compound; symmetry; system; theory; remark; result
Lu₃Zn₅; P2₁/m; -; ML-r²SCAN; -; plasma frequency 3.43 eV
Fe₆Mn₃Zn₂Si₅ (112̄0) surface; P3m1; -; ML-GGA-PBEsol; -; work function 4.87 eV
Hf2Mg2Cu3; C2/m; -; ML-r²SCAN; -; shear modulus 43.9 GPa
Mo₂C₃ (112̄2) surface; P6₃/mcm; -; ML-r²SCAN; -; surface energy 2.74 J/m2
ordered Mg₁.₅Cd₁₁.₅Te₂₅; C2/c; -; ML-r²SCAN+rVV10; -; hole mass 1.19 m_e
Sr₂Si (112̄1) surface; P6₃/mmc; -; ML-r²SCAN+rVV10; -; ionization potential 2.51 eV
Ti₃GaC₂ MAX phase; -; -; ML-r²SCAN; -; bulk modulus 173 GPa
MgGe₂O₅; Cmcm; Mg–Ge antisite pair, charge: 0; ML-r²SCAN; -; energy to exchange two nearby atoms 0.57 eV
melt-quenched amorphous W₁₇.₂Hf₇.₉La₃.₁O₇₁.₉; -; -; ML-r²SCAN+rVV10; a learned potential made the glass; Young's modulus 50.1 GPa
Sr₂ZnO₃; P3̄m1; -; ML-r²SCAN; -; electron effective mass 0.37 m_e
AlSb/In₀.₂₅Al₀.₇₅As₀.₃₁₂₅Sb₀.₆₈₇₅ interface on a (001) InAs substrate; -; -; ML-HSE06 with spin–orbit coupling; this method failed a lab check; electron barrier from the first layer into the second -0.04 eV
amorphous In54Ge26Si20 oxide; -; -; ML-r²SCAN+rVV10; a learned potential made the glass; Young's modulus 88 GPa
AgZn2InSe4; Cm; -; ML-r²SCAN; -; mean lattice thermal conductivity with one isotope of each element at 300 K by the Boltzmann equation in r2SCAN 1.61 W/(m K)
FeGe on 3C-SiC(110); -; -; ML-r²SCAN with HSE06 band edges; this method failed a lab check; electron barrier 0.48 eV
Ca₁₀Mg₂₁Ru₃Au₁₂; P3m1; -; ML-r²SCAN; -; predicted band gap 0.00 eV
melt-quenched amorphous Si₁₉.₃Mg₁₃.₃Al₇.₃Ti₃O₃₄.₃N₂₂.₉; -; -; ML-r²SCAN; a learned potential made the glass; formation energy -2.19 eV/atom
amorphous Al77Si12B11 oxynitride with 55% N; -; -; ML-r²SCAN+rVV10; a learned potential made the glass; Young's modulus 194 GPa
melt-quenched amorphous Si₁₈.₇La₁₁.₆Ti₄.₉O₆₄.₇; -; -; an ML model of a learned potential; -; density 3.93 g/cm³
TiN2Br2; P-1; -; ML-r²SCAN+rVV10; -; hole mass 2.70 m_e
YGaF₆; Fm3̄m; diffusion of interstitial F, ion charge: -1, path: the easiest; ML-r²SCAN on a learned potential's paths; -; migration barrier 0.44 eV
Y₄Ta₃Ti₃N₁₀; C2/m; -; ML-GGA-PBEsol; -; resistivity at 300 K 57 μΩ cm
ordered Mg₀.₂Cd₀.₈S; P3m1; -; ML-r²SCAN+rVV10; -; bulk modulus 62 GPa
amorphous SiO₂/HfO₂ interface modified by an oxide layer of 50 at.% Ag and 50 at.% V on a cation basis; -; -; ML-r²SCAN; "a learned potential made the glass; this method failed a lab check; the HfO2 is largely crystalline"; threshold shift -0.616 V
OsOBr₂; P312; -; ML-r²SCAN+rVV10; -; electron effective mass 0.96 m_e